Machine-learning estimates, not calculations

zinc-blende InP (space group F-43m), Hf on In's site next to O on P's site
functional: ML-estimated HSE06
binding energy (positive if they attract) (Hf_In(+1) + O_P(0) + e⁻ → Hf_In–O_P(0)): 0.63 eV